A fitted model's guesses for materials that may not exist (not first-principles results).

When Cl7Cs3Ru (space group Cm) is calculated with ML-r2SCAN+rVV10, the hole effective mass mh* is 12.8 m_0. When interstitial O in Zn3O(SO4)2 (zinc oxysulfate) (space group P2_1/m) is calculated with ML-DD-RSH-CAM (remark: further charges may be stable), the (0/+) donor level above the valence band is 2.63 eV. When Tl2AcBiS4 (space group P2/m) is calculated with ML-r2SCAN+rVV10, the electron effective mass m* is 0.243 m_0. When the (102) surface of InMg2GaS4 (space group I-42m) (from the bulk band edges) is calculated with ML-DFT (r2SCAN), the ionisation energy is 5.66 eV. We ran ML-r2SCAN+rVV10 on CsBa2InTe4Se2 (space group P212121) and found that its isotopically pure average lattice thermal conductivity at 300 K (r2SCAN, BTE) is 0.46 W m⁻¹ K⁻¹. We ran ML-r2SCAN+rVV10 on single-layer Sb2Te3 contacted by Cr(110) and found that its work per unit area to rigidly separate the interface is 3.34 J/m2. When Dy on Ge's site in Be2Ge2As3P (space group C2) (in the growth that favours it most) is calculated with ML-r2SCAN with HSE06 band edges (remark: further charges may be stable), the defect formation energy at mid-gap is 2.65 eV. When DyZr3N2 (space group Amm2) is calculated with ML-DFT (r2SCAN) (remark: 4f levels left out), the estimated bandgap is 0.00 eV. When La3Ni2Sn4 (space group C2/m) is calculated with ML-DFT (r2SCAN), the bulk elastic modulus is 71 GPa. When amorphous ZrO2-HfO2-La2O3 (34.6 mol% HfO2 and 11.7 mol% La2O3, balance ZrO2) is calculated with ML-r2SCAN with HSE06's shift (remark: a learned potential made the glass; this method failed a lab check), the estimated Tauc-plot optical bandgap is 5.25 eV. When C3H6BiN9O (space group P2_1/c) is calculated with ML-r2SCAN+rVV10, the electron effective mass m* is 2.72 m_0. We ran ML-DFT (r2SCAN) on RhSc2Sn6 (space group Cmmm) and found that its bare plasma frequency ωpl is 4.23 eV.